{"formula": "SmMnZn2Fe4O12", "sg": "P-31m", "xc": "ML-r2SCAN+U", "valence-band hole effective mass [mₑ]": 3.15}